Estimates, from a fitted model

# ML-estimated enthalpy of formation ΔH_f [eV atom⁻¹]; ML-estimated atomic volume [Å³]; ML-estimated highest phonon frequency ω_max [cm⁻¹]; ML-estimated shear modulus G [GPa]; ML-estimated thermal conductivity λ [W/(m K)]
N1 Na1 O7 Si2 is -2.00, 12.5, 1600, 23.3, 2.11
Al3 Gd1 is -0.45, 19.8, 320, 48.0, 25.6
Er3 Mo1 is -0.04, 26, 160, 29.6, 6.1
Mo6 Sb1 Se8 is -0.57, 20, 320, 27.5, 2.04
molybdenum monocarbide is -0.19, 10.3, 590, 238, 130
Mn1 O2 Ti1 is -2.46, 10.8, 520, 67, 6.0
Mg1 Sb2 Se4 (#62) is -0.57, 27, 260, 14.7, 0.99
hafnium monofluoride is -2.21, 15.2, 320, 48.2, 6.0
Mo2 Se3 (#11) is -0.63, 19.1, 300, 43.1, 3.07
Al1 F2 O2 Y1 is -4.03, 11.5, 730, 77, 4.69
thallium(III) chloride is -0.82, 29, 330, 6.1, 0.77
In6 S18 Tb2 Zr3 is -1.35, 22, 370, 31.6, 0.88
Li1 Na1 O1 is -1.74, 11.0, 470, 41.5, 6.3
AlSn3 is -0.08, 25, 200, 17.5, 38.2
cerium monocarbide is -0.47, 18.9, 650, 40.4, 10.6
Bi2Se2.77Te0.23 is -0.28, 29, 170, 20.1, 0.87